{"compound": "Cs8H3As", "space_group": "R3m", "method": "ML-r²SCAN", "bulk modulus [GPa]": 8}
{"compound": "YAuIn2", "space_group": "Cmcm", "method": "ML-r²SCAN", "bulk modulus [GPa]": 84}